crystal	space group	case	theory	remark	result
Ni2Si contact to InAs(001)	-	-	ML-DFT (r2SCAN)	-	γ_int 1.42 J/m^2
SrZr0.75Hf0.25O3/KNbO3 on LaSc0.75In0.25O3(001)	-	-	an ML model of a dielectric-dependent hybrid + SOC	this method failed a lab check	CBM of KNbO3 relative to SrZr0.75Hf0.25O3 -2.61 eV
GeAt2	No. 164	-	ML-r2SCAN+rVV10	without LO-TO splitting	maximum zone-center phonon frequency (no LO-TO splitting) 154 1/cm
In0.1875Ga0.8125As0.5625P0.4375/Ga0.125Al0.875P on AlP(001)	-	-	ML-HSE06 + SOC	this method failed a lab check	CBM of Ga0.125Al0.875P relative to In0.1875Ga0.8125As0.5625P0.4375 -0.43 eV
amorphous Si58Al30La12 oxide	-	-	ML-DFT (r2SCAN)	a learned potential made the glass	formation energy -3.07 eV atom⁻¹
SrNd2Al2O7	No. 139	-	ML-r2SCAN+U and PBEsol+U	-	static εr 20.7
I4/mmm TiAl3(001) on Cmcm InVO4(011)	-	-	ML-r2SCAN+rVV10 with HSE06 band edges	this method failed a lab check	n-type Schottky barrier height 0.87 eV
Sc4Cr6BiHS25	No. 14	-	ML-r2SCAN+rVV10	-	conduction-band effective mass 5.7 m_e
Ba3Te2S	No. 1	for T = 300 K	ML-r2SCAN+rVV10	-	κL (isotopically pure) 1.99 W/mK
Li3BF6	P21/c	-	ML-r2SCAN+rVV10	-	estimated Eg 7.71 eV
hexagonal MgB2(0001) on a hexagonal WS2(0001) substrate	-	-	ML-r2SCAN+rVV10	this method failed a lab check	interface separation energy 0.78 J/m^2
crystalline OsRu on amorphous HfSiO4	-	-	ML-DFT (r2SCAN)	a learned potential made the glass; this method failed a lab check	metal gate effective work function 4.94 eV
Ba3TeO6	R-3	-	ML-r2SCAN+rVV10	-	conduction-band effective mass 0.54 m_e
TaRh3 contact to BeTe(110)	-	-	ML-DFT (r2SCAN)	-	γ_int 1.01 J/m^2
NaGe6Bi15PdPt	No. 189	(0001) surface plane	ML-r2SCAN+rVV10	-	specific surface energy 0.41 J/m^2
Na5Pr4Si4O16F	No. 82	N_O, defect formation energy minimized over growth conditions	ML-r2SCAN with HSE06 band edges	further charges may be stable	E_form (EF at midgap) 1.59 eV
LiMgBiMoO6	No. 83	(121) surface plane	ML-DFT (r2SCAN)	-	specific surface energy 0.48 J/m^2
TiInB	No. 8	-	ML-DFT (r2SCAN)	-	E_form -0.59 eV atom⁻¹
Ta(110)/ZnAl2O4(001) stack	-	-	ML-r2SCAN+rVV10 with HSE06 band edges	-	n-type Schottky barrier height 1.91 eV
TiV3C2P2	P3m1	Ti and C on each other's sites, charge: 0	ML-DFT (r2SCAN)	-	energy cost of swapping two nearby atoms 6.33 eV
MgSnO2(OH)2	No. 12	-	ML-r2SCAN+rVV10	-	estimated Eg 3.68 eV
FeP2	Pnnm	Fe vacancy, in the growth that favours it most	ML-r2SCAN+rVV10 with HSE06 band edges	further charges may be stable	E_form (EF at midgap) 2.70 eV
a-SiO2–Al2O3–Na2O–B2O3 (78 mol% SiO2, 8.5 mol% Al2O3, 9.1 mol% Na2O, 4.3 mol% B2O3)	-	-	ML-r2SCAN+rVV10	a learned potential made the glass	elastic modulus (E) 59 GPa
MgEr contact to InAs(001)	-	-	ML-DFT (r2SCAN)	-	γ_int -1.74 J/m^2
W51Ni17B32 metallic glass (at.%)	-	-	ML-DFT (r2SCAN)	a learned potential made the glass	formation energy 0.04 eV atom⁻¹
TaPdCo2	No. 11	(100) surface plane	ML-DFT (r2SCAN)	-	work function 4.61 eV
Ca contact to Ga2AsP(001)	-	-	ML-DFT (r2SCAN)	-	γ_int -3.09 J/m^2
In6IrSe2S	No. 160	-	ML-r2SCAN+rVV10	-	E_form -0.43 eV atom⁻¹
CuMnInSe3	No. 81	(201) surface plane	ML-DFT (r2SCAN)	-	valence band maximum below the vacuum level 5.35 eV
Ga5P3Te3	No. 8	(010) surface plane	ML-DFT (r2SCAN)	-	specific surface energy 0.53 J/m^2
NaHgCl3	No. 2	-	ML-r2SCAN+rVV10	-	mh 3.02 m_e
CsCuSe2	No. 14	for T = 300 K	ML-DFT (r2SCAN)	-	κL (isotopically pure) 0.73 W/mK